compound, symmetry, system, theory, antisite pair formation energy (nearby sites) [eV]
Sr6ZnTe2Au5, P6_3/mmc, "Au–Te antisite pair, charge: 0", ML-DFT (r2SCAN), 1.19
BiGeTe3, P-31m, "Bi and Te on each other's sites, charge: 0", ML-r²SCAN+rVV10, 1.34
MnNi2AgPd2, Pmmm, "Pd–Mn antisite pair, charge: 0", ML-DFT (r2SCAN), 0.01
TaPtTe5, Cmcm, "Pt–Te antisite pair, charge: 0", ML-DFT (r2SCAN), 2.10
YRu12B6, R-3m, "B–Ru antisite pair, charge: 0", ML-DFT (r2SCAN), 2.87
AlSr3Mo2, P6_3/mmc, "Al–Sr antisite pair, charge: 0", ML-DFT (r2SCAN), 1.79
ScAu8Al2, C2/m, "Au–Al antisite pair, charge: 0", ML-DFT (r2SCAN), 0.51
NaBa3SiS3, Pban, "Ba–S antisite pair, charge: 0", ML-DFT (r2SCAN), 5.98
KP5, Pmc2_1, "K–P antisite pair, charge: 0", ML-DFT (r2SCAN), 2.76
Hf7SiO16, P1, "Hf–Si antisite pair, charge: 0", ML-DFT (r2SCAN), 1.05
Ca6BiAl(BO3)6, R-3, "Bi–Ca antisite pair, charge: 0", ML-DFT (r2SCAN), 0.48
Zr2Ni3Si4, Cmce, "Si–Ni antisite pair, charge: 0", ML-DFT (r2SCAN), 1.54
Mg3NiSb, P4/nmm, "Ni–Mg antisite pair, charge: 0", ML-r²SCAN+rVV10, 1.84
V5Au, Cmmm, "Au–V antisite pair, charge: 0", ML-DFT (r2SCAN), 0.27
La3SbO7, Cmcm, "Sb and La on each other's sites, charge: 0", ML-DFT (r2SCAN), 2.73
LaCoAl, Pnma, "Co–Al antisite pair, charge: 0", ML-DFT (r2SCAN), 1.02
CaSn5O11, Pnma, "Ca and Sn on each other's sites, charge: 0", ML-DFT (r2SCAN), 2.23
Y3NbO7, C2221, "Nb and Y on each other's sites, charge: 0", ML-DFT (r2SCAN), 1.70
Y3ScSb2, Ibam, "Sc and Y on each other's sites, charge: 0", ML-r²SCAN+rVV10, 0.04
ordered Ca0.2Sr0.8O, C2/m, "Ca–Sr antisite pair, charge: 0", ML-DFT (r2SCAN), 0.00
Sr2CaC6O6N6, R-3, "Sr–Ca antisite pair, charge: 0", ML-DFT (r2SCAN), 0.38
YGaTeO6, P-31c, "Ga–Te antisite pair, charge: 0", ML-r²SCAN+U, 2.23
RbNb3O8, P2_1/m, "O–Rb antisite pair, charge: 0", ML-DFT (r2SCAN), 5.15
Ti3VN4, Pm-3m, "Ti–V antisite pair, charge: 0", ML-DFT (r2SCAN), 0.22